{"formula": "P63/mmc Ti(10-10) on P-3m1 Ge2Sb2Te5(0001)", "xc": "ML-r2SCAN+rVV10 with HSE06 band edges", "remark": "this method failed a lab check", "barrier height Φ_Bn [eV]": 0.1}
{"formula": "CaF2 (110) [Fm-3m] covered by NbIr3 (111) [Pm-3m], lattice match 4", "xc": "ML-r2SCAN+rVV10 with HSE06 band edges", "remark": "this method failed a lab check", "barrier height Φ_Bn [eV]": 3.5}
{"formula": "Pm-3m ScPd3(111) on P-3m1 Ba3MgNb2O9(11-20)", "xc": "ML-r2SCAN+rVV10 with HSE06 band edges", "remark": "this method failed a lab check", "barrier height Φ_Bn [eV]": 0.4}
{"formula": "Pm-3m YbHg(110) on P21/m V2O5(001)", "xc": "ML-r2SCAN+rVV10 with HSE06 band edges", "remark": "this method failed a lab check", "barrier height Φ_Bn [eV]": 0.3}
{"formula": "FeS2 (100) [Pa-3] covered by ZrB2 (10-11) [P6/mmm]", "xc": "ML-r2SCAN+rVV10 with HSE06 band edges", "remark": "this method failed a lab check", "barrier height Φ_Bn [eV]": 0.4}
{"formula": "Cu3VS4 (100) [P-43m] covered by NbN (100) [Fm-3m]", "xc": "ML-r2SCAN+rVV10 with HSE06 band edges", "remark": "this method failed a lab check", "barrier height Φ_Bn [eV]": 0.4}
{"formula": "AlF3 (0001) [R-3c] covered by Co2FeGa (100) [Fm-3m], lattice match 4", "xc": "ML-r2SCAN+rVV10 with HSE06 band edges", "remark": "this method failed a lab check", "barrier height Φ_Bn [eV]": 3.2}
{"formula": "Ba2ZrS4 (001) [I4/mmm] covered by Cu (110) [Fm-3m]", "xc": "ML-r2SCAN+rVV10 with HSE06 band edges", "remark": "this method failed a lab check", "barrier height Φ_Bn [eV]": -0.6}
{"formula": "AlGaAs2 (100) [P-4m2] [zincblende (110)] covered by LaBi (100) [Fm-3m]", "xc": "ML-r2SCAN+rVV10 with HSE06 band edges", "remark": "this method failed a lab check", "barrier height Φ_Bn [eV]": 0.9}
{"formula": "SrZn2P2 (0001) [P-3m1] covered by PrPt2 (111) [Fd-3m]", "xc": "ML-r2SCAN+rVV10 with HSE06 band edges", "remark": "this method failed a lab check; 4f levels left out", "barrier height Φ_Bn [eV]": 0.7}
{"formula": "C2/c Cu6Sn5(110) on P21/c Ba2TiO4(010)", "xc": "ML-r2SCAN+rVV10 with HSE06 band edges", "remark": "this method failed a lab check", "barrier height Φ_Bn [eV]": 2.6}
{"formula": "Sr3Ti2O7 (001) [I4/mmm] covered by Na (110) [Im-3m]", "xc": "ML-r2SCAN+rVV10 with HSE06 band edges", "remark": "this method failed a lab check", "barrier height Φ_Bn [eV]": 0.3}
{"formula": "Si (100) [Fd-3m] covered by Nb3Si (100) [P42/n]", "xc": "ML-r2SCAN+rVV10 with HSE06 band edges", "remark": "this method failed a lab check", "barrier height Φ_Bn [eV]": 0.5}
{"formula": "PbF2 (111) [Fm-3m] covered by YPt3 (111) [Pm-3m]", "xc": "ML-r2SCAN+rVV10 with HSE06 band edges", "remark": "this method failed a lab check", "barrier height Φ_Bn [eV]": 2.0}
{"formula": "Fe3Al2Si3 (001) [P-1] covered by ZrTe3 (001) [P21/m]", "xc": "ML-r2SCAN+rVV10 with HSE06 band edges", "remark": "this method failed a lab check", "barrier height Φ_Bn [eV]": 0.8}
{"formula": "Sr2TiO4 (001) [I4/mmm] covered by CoGe (001) [C2/m]", "xc": "ML-r2SCAN+rVV10 with HSE06 band edges", "remark": "this method failed a lab check", "barrier height Φ_Bn [eV]": 0.4}
{"formula": "BaCu2S2 (100) [Pnma] covered by TaSe3 (001) [P21/m]", "xc": "ML-r2SCAN+rVV10 with HSE06 band edges", "remark": "this method failed a lab check", "barrier height Φ_Bn [eV]": 1.5}
{"formula": "RhBr3 (01-12) [R-3c] covered by DyH2 (111) [Fm-3m]", "xc": "ML-r2SCAN+rVV10 with HSE06 band edges", "remark": "this method failed a lab check; 4f levels left out", "barrier height Φ_Bn [eV]": 1.0}
{"formula": "C2/m CuAl(11-2) on Pmc21 AlInN2(010) [wurtzite (10-10)]", "xc": "ML-r2SCAN+rVV10 with HSE06 band edges", "remark": "this method failed a lab check", "barrier height Φ_Bn [eV]": 0.6}
{"formula": "MgO (100) [Fm-3m] covered by RuAl (110) [Pm-3m], lattice match 2", "xc": "ML-r2SCAN+rVV10 with HSE06 band edges", "remark": "this method failed a lab check", "barrier height Φ_Bn [eV]": 3.5}
{"formula": "SrGeTeO6 (11-20) [P312] covered by AcH2 (110) [Fm-3m]", "xc": "ML-r2SCAN+rVV10 with HSE06 band edges", "remark": "this method failed a lab check", "barrier height Φ_Bn [eV]": 0.8}
{"formula": "BAs (100) [F-43m] covered by Cs (110) [Im-3m]", "xc": "ML-r2SCAN+rVV10 with HSE06 band edges", "remark": "this method failed a lab check", "barrier height Φ_Bn [eV]": 1.3}
{"formula": "TlF (001) [Pbcm] covered by Sb (0001) [R-3m]", "xc": "ML-r2SCAN+rVV10 with HSE06 band edges", "remark": "this method failed a lab check", "barrier height Φ_Bn [eV]": 1.4}
{"formula": "NaScO2 (10-14) [R-3m] covered by Nb3Si2 (110) [P4/mbm]", "xc": "ML-r2SCAN+rVV10 with HSE06 band edges", "remark": "this method failed a lab check", "barrier height Φ_Bn [eV]": 1.5}